LaMg3(100) [Fm-3m]/AlGaN2(100) [Pmc2_1] [wurtzite (11-20)] stack by ML-r²SCAN+rVV10 with HSE06 band edges (remark: this method failed a lab check) → electron barrier height 1.94 eV
PtSi(011) [Pnma]/In2Si2O7(010) [C2/m] stack by ML-r²SCAN+rVV10 with HSE06 band edges (remark: this method failed a lab check) → electron barrier height 0.92 eV
Ni3B(001) [Pnma]/AlF3(01-12) [R-3c] stack by ML-r²SCAN+rVV10 with HSE06 band edges (remark: this method failed a lab check) → electron barrier height 3.02 eV
R-3m PtCoO2(0001) on R-3m CuAlO2(01-12) by ML-r²SCAN+rVV10 with HSE06 band edges (remark: this method failed a lab check) → electron barrier height 1.86 eV